Crystal & Space group & Functional & Spin-splitting energy ΔE (VB) [meV] \\
\hline
H$_{28}$Ru$_{13}$C$_{13}$I$_{12}$O$_{6}$ & P-1 & ML-r2SCAN + spin-orbit coupling & 0.00 \\
BeAl$_{2}$GeO$_{6}$ & Pnma & ML-r2SCAN + spin-orbit coupling & 0.00 \\
Cs3La2ScSe6 & C2/m & ML-r2SCAN + spin-orbit coupling & 0.00 \\
Zn$_{2}$As$_{3}$PO$_{12}$ & I4$_{1}$ & ML-r2SCAN + spin-orbit coupling & 0.04 \\
Sr$_{2}$LaAgTe$_{4}$ & Pm & ML-r2SCAN + spin-orbit coupling & 6.50 \\
MgAu2F12 & P-4m2 & ML-r2SCAN + spin-orbit coupling & 0.00 \\
FrAgSiCl$_{6}$ & P312 & ML-r2SCAN + spin-orbit coupling & 9.68 \\
Cs$_{2}$SmReN$_{4}$ & P2$_{1}$/m & ML-r2SCAN + spin-orbit coupling & 0.00 \\
Cs$_{3}$YTa$_{2}$O$_{8}$ & P-3m1 & ML-r2SCAN + spin-orbit coupling & 0.00 \\
In$_{2}$PdO$_{4}$ & P4/ncc & ML-r2SCAN + spin-orbit coupling & 0.00 \\
FrLu(SO$_{4}$)$_{2}$ & P-1 & ML-r2SCAN + spin-orbit coupling & 0.00 \\
Na2CoAtO6 & P-6c2 & ML-r2SCAN + spin-orbit coupling & 6.27 \\
In$_{2}$SnF$_{6}$ & R3 & ML-r2SCAN + spin-orbit coupling & 1.32 \\
cadmium thiogallate (CdGa$_{2}$S$_{4}$) & Fd-3m & ML-r2SCAN + spin-orbit coupling & 0.00 \\
KBiClF3 & P-1 & ML-r2SCAN + spin-orbit coupling & 0.00 \\
Ca$_{9}$Te$_{2}$C$_{9}$Se & P-1 & ML-r2SCAN + spin-orbit coupling & 0.00 \\
C$_{15}$In$_{8}$N$_{2}$OTe & P2$_{1}$ & ML-r2SCAN + spin-orbit coupling & 0.48 \\
SrLiO$_{2}$Br & Cmcm & ML-r2SCAN + spin-orbit coupling & 0.00 \\
K$_{3}$Sr$_{2}$TaHg$_{3}$Te$_{3}$S$_{15}$ & C2/m & ML-r2SCAN + spin-orbit coupling & 0.00 \\
SrLaLiTeSe2 & Cmcm & ML-r2SCAN + spin-orbit coupling & 0.00 \\
CuSbTe2 & P2 & ML-r2SCAN + spin-orbit coupling & 66.02 \\
Na$_{4}$GeS$_{4}$ & P-42$_{1}$c & ML-r2SCAN + spin-orbit coupling & 0.00 \\
orthorhombic GdTa₃MnWO₁₃ & Cmm2 & ML-r2SCAN + spin-orbit coupling & 0.26 \\
Sr$_{3}$ScV$_{3}$N$_{8}$ & P2$_{1}$/c & ML-r2SCAN + spin-orbit coupling & 0.00 \\